Machine-learning estimates, not calculations

crystal, method, remark, W_sep [J/m2]
HoTl(100) (Pm-3m) grown on Bi3Se4(0001) (R-3m), ML-r²SCAN+rVV10, -, 2.91
Cd(0001) bonded to TaN-terminated tungsten carbide-type TaN(10−11), ML-r²SCAN+rVV10, "this method has passed no lab check, and failed one on pairs that react", 1.7
CoSi2(110) (Fm-3m) grown on Pd2B(010) (Pnnm), ML-r²SCAN+rVV10, -, 2.93
Zr5Al3C(10-11) (P6_3/mcm) grown on CsO(011) (Immm), ML-r²SCAN+rVV10, this method failed a lab check: work of separation, 0.81
RbGeI3(110) (Pm-3m) grown on RbF(100) (Fm-3m), ML-r²SCAN+rVV10, -, 0.13
Li(100) (Im-3m) grown on ScB2(11-20) (P6/mmm), ML-r²SCAN+rVV10, -, 2.3
Ir3Si(101) (I4/mcm) grown on Ti2N(210) (P4_2/mnm), ML-r²SCAN+rVV10, -, 5.16
Na3P(0001) (P6_3/mmc) grown on InF3(0001) (R-3c), ML-r²SCAN+rVV10, -, 2
Cu(100) (Fm-3m) grown on InTe(100) (Fm-3m), ML-r²SCAN+rVV10, -, 1.49
NbSe2(0001) (P6_3/mmc) grown on LaSF(001) (P4/nmm), ML-r²SCAN+rVV10, this method failed a lab check: work of separation, 0.35
Hf3Si2(110) (P4/mbm) grown on Zr2Se(110) (Pnnm), ML-r²SCAN+rVV10, -, 3.78
Im-3m Cr(110) on P63/mmc Lu(10-10), ML-r²SCAN+rVV10, -, 3.34
Li(110) bonded to AlN(10−10), ML-r²SCAN+rVV10, this method failed its lab check, 1.65
Mn2Au(001) (I4/mmm) grown on Co2AlSi2(0001) (P-3m1), ML-r²SCAN+rVV10, -, 3.5
Ce(111) bonded to LiTaO3(10−10), ML-r²SCAN+rVV10, this method failed a lab check: a work of adhesion's change between two substrates, 1.86
NbAs2(001) (C2/m) grown on Ti6O(10-10) (P-31c), ML-r²SCAN+rVV10, -, 4.45
Au(111) bonded to CaZrO3(001), ML-r²SCAN+rVV10, this method failed a lab check: a work of adhesion's change between two substrates, 0.86
Ta2N(10-10) (P-31m) grown on Ni3Sn4(100) (C2/m), ML-r²SCAN+rVV10, -, 3.5
Yb(111) (Fm-3m) grown on SnO2(100) (P4_2/mnm), ML-r²SCAN+rVV10, this method failed a lab check: work of separation, 2.92
I4/mcm CuAl2(110) on Cmcm BaPd(010), ML-r²SCAN+rVV10, -, 1.54
Bi2Ru2O7(100) (Fd-3m) grown on BiVO4(010) (C2/c), ML-r²SCAN+rVV10, this method failed a lab check: work of separation, 1.1
Mo5Si3(110) (I4/mcm) grown on BaNiF6(10-10) (R-3m), ML-r²SCAN+rVV10, this method failed a lab check: work of separation, 2.72
Cu(111) (Fm-3m) grown on Ni3Se2(11-20) (R32), ML-r²SCAN+rVV10, -, 3.03
P4/mmm NbRu(111) on Pnma IrSi(101), ML-r²SCAN+rVV10, -, 4.38